These calculated values have been blurred a little, so none is exact

Compound & Symmetry & Case & Method & Remark & Result \\
\hline
4H-CSi & - & hydrogen in an interstitial position complexed with silicon-site boron & approximate hybrid DFT (HSE06) & - & binding energy (positive if they attract) (between neutral defects) 4.59 eV \\
monoclinic HfO2 & P21/c & hafnium-site titanium complexed with hafnium-site tin & approximate hybrid DFT (HSE06) & - & binding energy (positive if they attract) (Sn_Hf(0) + Ti_Hf(+1) → Sn_Hf–Ti_Hf(+1)) 0.17 eV \\
α-Al2O3 & R-3c & aluminum-site zinc complexed with aluminum-site carbon & approximate hybrid DFT (HSE06) & - & binding energy (positive if they attract) (C_Al(0) + Zn_Al(-1) → C_Al–Zn_Al(-1)) 0.27 eV \\
GaN & - & nitrogen interstitial complexed with gallium-site manganese & approximate hybrid DFT (HSE06) & - & binding energy (positive if they attract) (Mn_Ga(-1) + N_i(0) → Mn_Ga–N_i(-1)) 1.24 eV \\
quartz (O2Si) & P3221 & silicon-site magnesium complexed with silicon-site aluminum & approximate hybrid DFT (HSE06) & the host may rearrange around Mg_Si(0) & binding energy (positive if they attract) (Al_Si(-1) + Mg_Si(0) → Al_Si–Mg_Si(-1)) 0.72 eV \\
monoclinic Ga2O3 & - & gallium-site titanium complexed with oxygen-site sulfur & approximate hybrid DFT (HSE06) & - & binding energy (positive if they attract) (S_O(+2) + Ti_Ga(+1) → S_O–Ti_Ga(+3)) -1.23 eV \\
GaInO4Zn & P2/m & missing oxygen atom complexed with gallium-site aluminum, ordered alloy structure & approximate hybrid DFT (HSE06) & - & binding energy (positive if they attract) (Al_Ga(0) + v_O(+2) → Al_Ga–v_O(+2)) 0.14 eV \\
hafnon (HfO4Si) & - & missing oxygen atom complexed with hafnium-site yttrium & approximate hybrid DFT (HSE06) & - & binding energy (positive if they attract) (Y_Hf(-1) + v_O(-2) → Y_Hf–v_O(-3)) -1.25 eV \\
argutite (GeO2) & - & oxygen–germanium divacancy & approximate hybrid DFT (HSE06) & v_Ge–v_O(+2) can rearrange into a lower defect; the host may rearrange around v_Ge–v_O(+2); a lower state of v_Ge–v_O(+2) may be missing; v_Ge–v_O can rearrange into a lower defect; v_Ge(0) can rearrange into a lower defect; the host may rearrange around v_Ge(0); v_Ge can rearrange into a lower defect & binding energy (positive if they attract) (Fermi level at the valence band's top) 2.15 eV \\
Ge & - & tin–vacancy pair & approximate hybrid DFT (HSE06) & - & binding energy (positive if they attract) (Sn_Ge(0) + v_Ge(-2) → Sn_Ge–v_Ge(-2)) 1.44 eV \\
h-BN & P63/mmc & boron-site beryllium complexed with a boron antisite on the nitrogen site & approximate hybrid DFT (HSE06) & - & binding energy (positive if they attract) (between neutral defects) 2.07 eV \\
m-O2Zr & - & oxygen interstitial complexed with zirconium-site titanium & approximate hybrid DFT (HSE06) & - & binding energy (positive if they attract) (between neutral defects) 0.13 eV \\